Estimates, from a fitted model

ML-estimated polycrystalline Young's modulus [GPa]
EuCu2P2: 116
H<sub>2</sub>Zr<sub>3</sub>C<sub>2</sub>N<sub>3</sub> (Fm-3m): 240
Ga<sub>2</sub>Al<sub>4</sub>Zr<sub>3</sub>Li<sub>2</sub>C<sub>8</sub>: 245
Nb<sub>2</sub>Ge (I4/mcm): 264
Al4Au9: 102
MgY<sub>2</sub>Ge<sub>2</sub>: 138
Ti<sub>0.6</sub>Ta<sub>0.4</sub>C<sub>0.98</sub>: 516
Ti<sub>3</sub>Si<sub>0.8</sub>Ge<sub>0.2</sub>C<sub>2</sub>: 329
AlNbTi: 168
Nb<sub>0.2</sub>Si<sub>0.8</sub>B<sub>2</sub>: 348
Ni<sub>9</sub>Nb<sub>4</sub>: 220
Co<sub>0.3</sub>Fe<sub>2.7</sub>Si: 224
CuSi (C2/m): 157
Ag<sub>0.06</sub>Ti<sub>0.94</sub>B<sub>1.97</sub>: 518
RhCoCr: 286
Cd<sub>0.97</sub>Ti<sub>0.03</sub>: 59
GaFeNi: 147
Mo0.98Rh0.02: 316
Ir<sub>3</sub>Sn: 256
TbVW: 104
Cu<sub>3</sub>InN (Pm-3m): 127
Nb<sub>0.9</sub>Ta<sub>0.1</sub>C<sub>0.94</sub>: 476
Hf2SnSi: 172
Ni<sub>1.002</sub>Ge<sub>0.974</sub>Ga<sub>0.0012</sub>Al<sub>0.0228</sub>: 162